crystal  symmetry  theory  Debye temperature Θ_D based on the mean phonon frequency ⟨ω⟩ [K]
KTmScIn3S8  R-3m  ML-r2SCAN+rVV10  367
RbZn(HMoO3)2Br  P2/c  ML-r²SCAN  974
rhombohedral ScNa3S3  R-3  ML-r²SCAN  365
monoclinic AlB2F8  C2/m  ML-r2SCAN+U+rVV10  908